Q: What does ML-r²SCAN with HSE06 band edges give for the interface between Lu and F-terminated diamond(110) (remark: this method failed a lab check)?
A: The n-type Schottky barrier is 1.14 eV.

Task: estimate the ML-DFT-r2SCAN result for KInO2 (R-3m, no. 166) (temperature: 300).
Answer: Tr(κL)/3 of the isotopically pure material at 300 K (BTE, r2SCAN functional) 9.8 W/m-K

Task: estimate the ML-r²SCAN+rVV10 result for the (11-20) surface of IVCl6 (R-3).
Answer: E_surf 0.17 J m-2

Task: estimate the ML-r²SCAN with hybrid band edges result for a-Zr0.7Ti0.3O2 in contact with GaN (remark: a learned potential made the glass; this method failed a lab check).
Answer: CBO (Zr0.7Ti0.3O2 relative to GaN) 0.99 eV

Task: estimate the ML-HSE06 with spin–orbit coupling result for In0.125Al0.875As0.0625P0.9375/Al0.125Ga0.875As0.1875P0.8125 on GaAs(001) (remark: this method failed a lab check).
Answer: VBO (In0.125Al0.875As0.0625P0.9375 relative to Al0.125Ga0.875As0.1875P0.8125) -0.53 eV

Task: estimate the ML-DFT-r2SCAN result for Fe4Co10Ni7Au (P4/mmm, no. 123).
Answer: shear modulus μ 92 GPa

Task: estimate the ML-DD-RSH-CAM result for Al on Ge's site in Ba3Si2HgGe2P8 (P-1) (remark: further charges may be stable).
Answer: (0/-) defect level above the top of the valence band 0.09 eV

Q: What does ML-r²SCAN with HSE06 band edges give for Mg on Sc's site in ScAsO4 (I41/amd) (in the growth that favours it most) (remark: further charges may be stable)?
A: The defect formation energy at mid-gap is 0.43 eV.